These calculated values have been blurred a little, so none is exact

Compound & Space group & Case & Theory & Remark & Result \\
\hline
wurtzite GaN & P63mc & Al-on-Ga substitution in the first coordination shell of the Ga vacancy & approximate HSE06 & - & ε(+1/0) − E_V 0.6 eV \\
HfO2 & Pca21 & Si_Hf substitution next to Ti at a Hf site & approximate HSE06 & the host may rearrange around Si_Hf–Ti_Hf(+2) & transition level above valence band (+2/+1) 0.65 eV \\
α-Al2O3 & R-3c & Mg substituting for Al beside La replacing an Al atom & approximate HSE06 & the host may rearrange around La_Al–Mg_Al(+1) & ε(+2/+1) above the valence band maximum 0.01 eV \\
HfZrO4 & Pc & Si occupying one Hf site and one La atom in place of a host Hf atom side by side, an ordered alloy & approximate HSE06 & La_Hf–Si_Hf(-1) can rearrange into a lower defect & transition level below conduction band (0/-1) 4.41 eV \\